Calculated results with some random noise added

Calculations on a defect pair of a Ta substitutional on Hf and a Zr substitutional on Hf in monoclinic HfO2 with approximate DFT-HSE06 yield a pairing energy (neutral defects, > 0 is attractive) of 0.22 eV.